# Machine-learning estimates (not first-principles results)

ML-r2SCAN run on La6ZrNi2N7 [P4mm] finished: interband ε2 at 0.5 eV = 15.5